Surrogate-model predictions for known or invented materials:

According to ML-DFT (r2SCAN), monoclinic ordered Hf₀.₅Ti₁.₅Nb (C2/m, No. 12) has a calculated density of 7.64 g/cm³.